Learned estimates of DFT results for materials that may not exist.

When CaAl2O4(001) surface [P21, no. 4] is calculated with an ML model of the study of adsorption in HSE06 (starting from r2SCAN's structures), the HSE06 ΔE_ads(H) is 0.62 eV.
When MnPd2Cu3(311) surface [Fddd, no. 70] is calculated with an ML model of the study of adsorption in HSE06 (starting from r2SCAN's structures), the HSE06 ΔE_ads(H) is -0.45 eV.
When ScHf2Bi(001) surface [Cmcm, no. 63] is calculated with ML-RPBE, the DFT-RPBE adsorption energy E_ads of O is -3.15 eV.
We ran ML-RPBE on YNi2B2C(114) surface [I4/mmm, no. 139] and found that its DFT-RPBE adsorption energy E_ads of C is 2.20 eV.